A fitted model's guesses for real and hypothetical materials

Q: What does ML-hybrid DFT (HSE06) give for a (101)-oriented calcium sulfate surface (space group P21, #4) (from the bulk band edges)?
A: The E_vac − E_VBM is 8.5 eV.